Approximate values from a learned model for known or invented materials (not first-principles results)

| crystal | space group | system | method | remark | result |
|---|---|---|---|---|---|
| Ni4B3/CdTe(001) Schottky contact | - | - | ML-r2SCAN with HSE06 band edges | this method failed a lab check | Ec − EF at the interface 0.42 eV |
| a-(Al2O3)0.342(SiO2)0.523(MgO)0.134 | - | - | an ML model of a learned potential | - | ρ 2.59 g cm⁻³ |
| HgRu(SeCN)4 | C222_1 | - | ML-r²SCAN | - | shear modulus μ 6.5 GPa |
| In0.6875Ga0.3125As0.3125P0.6875–GaP1−xSbx (x = 0.625) heterointerface on InP(110) | - | - | ML-HSE06 with spin–orbit coupling | this method failed a lab check | valence band offset (In0.6875Ga0.3125As0.3125P0.6875 relative to GaP0.375Sb0.625) -0.63 eV |
| Co(0001) bonded to SnO2(110) (rutile type) | - | - | ML-r2SCAN+rVV10 | this method failed a lab check | ideal work of separation 1.89 J/m^2 |
| Sr2LaO3 | C2/m | (101) face | ML-r²SCAN | - | surface energy σ 0.63 J/m^2 |
| monolayer PtTe2 on TiS2 | - | - | ML-r2SCAN+rVV10 | - | unrelaxed work of separation W_sep 0.31 J/m^2 |
| Mn2FeAsO6 | P2_1/c | (100) face, from the bulk band edges | ML-r²SCAN | - | valence band maximum below the vacuum level 5.14 eV |
| Cu(111) bonded to SnO(001) (litharge type) | - | - | ML-r2SCAN+rVV10 | this method failed a lab check | ideal work of separation 1.26 J/m^2 |
| Ba7Th2As3S21 | P21/c | - | ML-HSE06+D3 | - | predicted bandgap energy 2.53 eV |
| YAu/Ge(110) Schottky contact | - | - | ML-r²SCAN | - | interface energy -0.16 J/m^2 |
| GaAs1−xSbx (x = 0.875)–Hg0.125Cd0.875S0.4375Se0.5625 heterointerface on In0.625Al0.375P(001) | - | - | ML-HSE06 with spin–orbit coupling | this method failed a lab check | valence band offset (GaAs0.125Sb0.875 relative to Hg0.125Cd0.875S0.4375Se0.5625) 1.64 eV |
| Pm-3m TmTl(111) on P42/mnm SnO2(110), fit 2 | - | - | ML-r2SCAN+rVV10 with HSE06 band edges | this method failed a lab check; 4f levels left out | Ec − EF at the interface -0.65 eV |
| a-Pt0.7Al0.3O1.35N0.34/GaN gate stack | - | - | ML-r2SCAN with hybrid band edges | a learned potential made the glass; this method failed a lab check | conduction band offset (Pt0.7Al0.3O1.35N0.34 relative to GaN) 0.80 eV |
| Co59Fe17Sc9B15 amorphous alloy (at.%) | - | - | ML-r²SCAN | a learned potential made the glass | ρ 7.43 g cm⁻³ |
| C7H7BF3KO | Pca21 | - | ML-r2SCAN+rVV10 | - | effective mass of a hole (m*h) 8.5 m₀ |